compound & space group & system & theory & remark & result \\
\hline
Ni3Sn2O7 & I4/mmm & (100) surface, from the bulk band edges & ML-r²SCAN & - & IP 6.0 eV \\
TaRu/ZnSe (001) Schottky contact & - & - & ML-r²SCAN & - & interfacial energy γ 0.8 J/m² \\
Sc3Be on amorphous HfO2 & - & - & ML-r²SCAN & a learned potential made the glass & W_sep (unrelaxed) 4.2 J/m² \\
RbCdH3 & Pm-3m & - & ML-r2SCAN and r2SCAN+rVV10 & - & static dielectric constant ε_0 10 \\
CeRh2O5 & Pnma & (001) surface, from the bulk band edges & ML-HSE & - & IP 6.2 eV \\
cubic TaN (100)/monoclinic ScAl3N4 (010) [wurtzite (11-20)] & - & - & ML-r2SCAN+rVV10 with HSE06 band edges & this method failed a lab check & φ_Bn 2.0 eV \\
Si0.57Ta0.23La0.2O1.62N0.264 glass & - & - & an ML model of a learned potential & - & mass per unit volume 4.6 g cm⁻³ \\
(210)-oriented MoFeB surface & Pnma, #62 & - & ML-r²SCAN & - & r2SCAN-calculated adsorption energy E_ads for HCOO -2.2 eV \\
Pb (110)–monolayer ZrS3 interface & - & - & ML-r2SCAN+rVV10 with HSE06 band edges & this method failed a lab check & φ_Bn 0.1 eV \\
Sr9Ge4O & I4/m & - & ML-r²SCAN & - & hole effective mass 1.0 mₑ \\
Mg2SiTe2Se2 & P21/m, #11 & - & ML-r2SCAN+rVV10 & - & average electron effective mass 0.4 mₑ \\
HfTaPo4 & P21/c, #14 & Hf–Ta exchange defect, charge: 0 & ML-r²SCAN & - & close anti-site pair energy 0.0 eV \\
LiSrMoN3 & P21, #4 & - & ML-r²SCAN & - & average electron effective mass 1.1 mₑ \\
amorphous Sb37S23Se40 & - & - & an ML model of a learned potential & - & mass per unit volume 4.8 g cm⁻³ \\
(331)-oriented LiCo3 surface & Fm-3m, #225 & - & ML-r²SCAN & - & WF 3.6 eV \\
interface of In0.5Al0.0625Ga0.4375As with Hg0.0625Cd0.8125Mg0.125S0.8125Se0.1875 grown on In0.3125Ga0.6875As(110) & - & - & ML-HSE06 with spin–orbit coupling & this method failed a lab check & barrier height for electrons going from In0.5Al0.0625Ga0.4375As to Hg0.0625Cd0.8125Mg0.125S0.8125Se0.1875 -0.1 eV \\
Cd3Te2S & Cc, #9 & point defect Vac_Te, optimal growth conditions for forming the defect & ML-r2SCAN+rVV10 with HSE06 band edges & further charges may be stable & formation energy with the Fermi level at midgap 1.5 eV \\
ordered MnSe0.5S0.5 & P-4m2, #115 & point defect S_Mn & ML-HSE & further charges may be stable & ε(1-/0) − E_v 1.5 eV \\
Lu4V2O11 & Cmmm, #65 & - & ML-r²SCAN & - & ε_∞ 4.3 \\
Ac6SeS2O6 & P-1, #2 & - & ML-r2SCAN+rVV10 & - & average LTC at 300 K excluding isotope scattering, from r2SCAN Boltzmann transport calculations 4 W/(m·K) \\
NiP/InAlP2 (001) Schottky contact & - & - & ML-r²SCAN & - & interfacial energy γ 1.1 J/m² \\
Cr2InC & Imm2 & (110) surface & ML-DFT-LDA & - & surface formation energy 1.9 J/m² \\
La2NiRhO6 & P21/c & - & ML-r²SCAN & - & ε_∞ 9 \\
interface of β-(Al0.25Ga0.75)2O3 with β-Al1.25In0.5Ga0.25O3 grown on β-Ga2O3(−201) & - & - & an ML model of a dielectric-dependent hybrid with spin–orbit coupling & this method failed a lab check & barrier height for electrons going from β-Al0.5Ga1.5O3 to β-Al1.25In0.5Ga0.25O3 0.3 eV \\
Mg2TeS & P3m1 & - & ML-r2SCAN and r2SCAN+rVV10 & - & ε_∞ 4.5 \\
SnF4 (tin(IV) fluoride) & Pna21, #33 & - & ML-r²SCAN & - & predicted band gap E_g 4.4 eV \\
ordered Mg0.2Zn0.8O & P3m1, #156 & - & ML-r²SCAN & - & static dielectric constant ε_0 8 \\
Zn3Ce2V3O10 & P1, #1 & - & ML-r2SCAN+U & - & bulk modulus 161 GPa \\
ordered K0.5Li1.5TiF6 & P312, #149 & - & ML-HSE & - & predicted band gap E_g 7.1 eV \\
I4/mmm Pa(101) on P63/mmc SrIn2P2(0001) & - & - & ML-r2SCAN+rVV10 with HSE06 band edges & this method failed a lab check & φ_Bn 0.8 eV \\
interface of AgNbO3 with Ba0.5Pb0.5Hf0.75Ge0.25O3 grown on PbSn0.75Ti0.25O3(001) & - & - & an ML model of a dielectric-dependent hybrid with spin–orbit coupling & this method failed a lab check & barrier height for holes going from AgNbO3 to Ba0.5Pb0.5Hf0.75Ge0.25O3 0.3 eV \\
MoRh3/GaP (001) Schottky contact & - & - & ML-r2SCAN with HSE06 band edges & this method failed a lab check & φ_Bn 1.2 eV \\